Surrogate-model predictions

Crystal & Method & Remark & Result \\
\hline
film of cubic PrCd(111) on rhombohedral PdCoO$_{2}$(01$\bar{1}$5) & ML-predicted r2SCAN+rVV10 & - & separation work 3.89 J m-2 \\
P4/mmm FePt(001) on P6/mmm TiB2(0001) & ML-predicted r2SCAN+rVV10 & - & separation work 6.04 J m-2 \\
film of cubic SrTl(110) on orthorhombic germanium selenide (100) & ML-predicted r2SCAN+rVV10 & this method failed a lab check: work of separation & separation work 0.85 J m-2 \\
film of cubic SrHg(100) on orthorhombic La$_{3}$TaO$_{7}$(001) & ML-predicted r2SCAN+rVV10 & this method failed a lab check: work of separation & separation work 0.88 J m-2 \\
film of tetragonal NbIr(110) on rhombohedral NaHoS$_{2}$(10$\bar{1}$4) & ML-predicted r2SCAN+rVV10 & this method failed a lab check: work of separation & separation work 1.78 J m-2 \\
P63/mmc Na3As(0001) on Fd-3m C(111) & ML-predicted r2SCAN+rVV10 & - & separation work 1.2 J m-2 \\
film of hexagonal Zr$_{5}$Si$_{3}$(10$\bar{1}$1) on cubic sodium sulfide (111) & ML-predicted r2SCAN+rVV10 & this method failed a lab check: work of separation & separation work 0.92 J m-2 \\
Pm-3m FeCo(110) on Pnnm FeSe2(101) & ML-predicted r2SCAN+rVV10 & this method failed a lab check: work of separation & separation work 1.99 J m-2 \\
Pnma ZrPtGe(001) on P63/mmc SrAgP(0001) & ML-predicted r2SCAN+rVV10 & this method failed a lab check: work of separation & separation work 1.85 J m-2 \\
film of trigonal IrGe$_{4}$(0001) on cubic NdMg$_{2}$(111) & ML-predicted r2SCAN+rVV10 & - & separation work 3.13 J m-2 \\
film of orthorhombic Na$_{2}$PtO$_{2}$(010) on tetragonal magnesium hydride (110) & ML-predicted r2SCAN+rVV10 & - & separation work 0.84 J m-2 \\
Fm-3m PtIn2(111) on Im-3m W(100) & ML-predicted r2SCAN+rVV10 & - & separation work 3.04 J m-2 \\
copper(001) deposited on ilmenite-structured magnesium titanate (0001) & ML-predicted r2SCAN+rVV10 & this method failed a lab check: a work of adhesion's change between two substrates & ideal work of separation (W$_{sep}$) 0.89 J m-2 \\
film of cubic V$_{3}$Ge(100) on cubic SrTl(110) & ML-predicted r2SCAN+rVV10 & - & separation work 1.86 J m-2 \\
film of orthorhombic NdRhO$_{3}$(100) on cubic indium arsenide (110) & ML-predicted r2SCAN+rVV10 & - & separation work 1.29 J m-2 \\
film of rhombohedral PdCoO$_{2}$(01$\bar{1}$2) on tetragonal Sr$_{2}$Nb$_{5}$O$_{9}$(001) & ML-predicted r2SCAN+rVV10 & - & separation work 1.77 J m-2 \\
film of hexagonal LaCu$_{2}$(10$\bar{1}$1) on cubic tantalum nitride (100) & ML-predicted r2SCAN+rVV10 & - & separation work 1.8 J m-2 \\
P63/mmc Ta2AlC(0001) on I4/mmm TaNi2(112) & ML-predicted r2SCAN+rVV10 & - & separation work 5.26 J m-2 \\
Pm-3m NbRh3(100) on P-62m CaP(10-10) & ML-predicted r2SCAN+rVV10 & this method failed a lab check: work of separation & separation work 3.14 J m-2 \\
P-6m2 NbN(10-10) on Pnma SrZrO3(010) & ML-predicted r2SCAN+rVV10 & this method failed a lab check: work of separation & separation work 1.83 J m-2 \\
P4/mmm TaRu(110) on I4/mmm In(001) & ML-predicted r2SCAN+rVV10 & - & separation work 2.72 J m-2 \\
Fm-3m CoSi2(110) on Pm-3m TmIn3(110) & ML-predicted r2SCAN+rVV10 & - & separation work 2.34 J m-2 \\
film of cubic vanadium(111) on monoclinic Ba$_{2}$Bi$_{2}$O$_{5}$(100) & ML-predicted r2SCAN+rVV10 & this method failed a lab check: work of separation & separation work 2.37 J m-2 \\
I4/mcm Cr5B3(001) on P6/mmm ScB2(11-20) & ML-predicted r2SCAN+rVV10 & - & separation work 4.85 J m-2 \\